Machine-learning estimates, not calculations

Compound	Method	Remark	Reversible work per unit area to separate the interface into two free surfaces [J/m2]
Sb(0001) deposited on C-terminated Ti3AlC(111) (antiperovskite structure)	ML-estimated r2SCAN+rVV10	this method has passed no lab check, and failed one on pairs that react	1.3